These calculated values have been blurred a little, so none is exact

According to approximate HSE06, C on O's site next to Ti on Hf's site in monoclinic HfO2 (remark: C_O–Ti_Hf(+6) may not be converged; the host may rearrange around C_O(+6); C_O(+6) may not be converged) has an energy released by the reaction C_O(+6) + Ti_Hf(0) → C_O–Ti_Hf(+6) of 0.53 eV.
According to approximate HSE06, Ga substituting for Si as a nearest neighbour of P substituting for Ge in SiGe, ordered as zinc blende (the real alloy is random) has a binding energy, neutral complex from neutral partners of 2.45 eV.
According to approximate HSE06, a H atom at an interstitial site beside Y on the Zr site in monoclinic ZrO2 has a 0/-2 level, VBM-referenced of 4.55 eV.
At the approximate HSE06 level, a C_N substitution paired with C substituting for N in wurtzite GaN shows a complex binding energy with E_F at mid-gap of -0.21 eV.
At the approximate HSE06 level, Hf at an In site beside Ga in place of one Zn atom in InGaZnO4 (P2/m) (an ordered alloy) shows a pair binding energy for a Fermi level at the conduction band's bottom of -0.1 eV.
At the approximate HSE06 level, a nearest-neighbor pair of an Al_Si substitution and substitutional Al on the Si sublattice in 4H-SiC (P63mc) shows a thermodynamic 0/-1 level above the valence band of 0.16 eV.
At the approximate r2SCAN level, the +4 state of Hf(i) in La2O3 (P-3m1) (hexagonal) shows a migration energy (within the (0 0 1) plane) of 1.24 eV.
According to approximate HSE06, the In_Si-Fe_i complex in diamond cubic Si has a Fermi-level-dependent binding energy at mid-gap of 0.48 eV.
According to approximate HSE06, C in place of one O atom next to F replacing an O atom in α-Al2O3 (R-3c) has a binding energy for C_O(-2) + F_O(-1) → C_O–F_O(-3) of 0.75 eV.
According to approximate HSE06, a vacancy on the Al site beside Ca substituting for Al in 2H-AlN (remark: Ca_Al–v_Al(+2) can rearrange into a lower defect; the host may rearrange around Ca_Al–v_Al(+2); Ca_Al–v_Al can rearrange into a lower defect; v_Al can rearrange into a lower defect) has an equilibrium binding energy at the valence band's top of 2.05 eV.